Machine-learning estimates, not calculations

surrogate r2SCAN+rVV10 run on cubic LaPt2(111) on MAX-phase Ti2AlN(0001) finished: work of separation (WoS) = 3.43 J/m2
surrogate r2SCAN+rVV10 run on R-3m Pt2Te3(0001) on P42/mnm MoO2(001) finished: work of separation (WoS) = 0.91 J/m2
surrogate r2SCAN+rVV10 run on bcc K(111) on rock-salt KF(100) (remark: this method failed a lab check: work of separation) finished: work of separation (WoS) = 0.16 J/m2
surrogate r2SCAN+rVV10 run on Cmcm ZrSi(010) on P63/mmc Er(10-10) finished: work of separation (WoS) = 2.9 J/m2
surrogate r2SCAN+rVV10 run on Pm-3m NdCd(110) on Fd-3m YPt2(110) finished: work of separation (WoS) = 3.07 J/m2
surrogate r2SCAN+rVV10 run on tetragonal CoPt(001) on cubic PdCu3(111) finished: work of separation (WoS) = 3.59 J/m2
surrogate r2SCAN+rVV10 run on rhombohedral As(0001) on trigonal SrMg2Sb2(0001) (remark: this method failed a lab check: work of separation) finished: work of separation (WoS) = 0.48 J/m2
surrogate r2SCAN+rVV10 run on hexagonal MoS2(0001) on tetragonal BiOCl(001) finished: work of separation (WoS) = 0.23 J/m2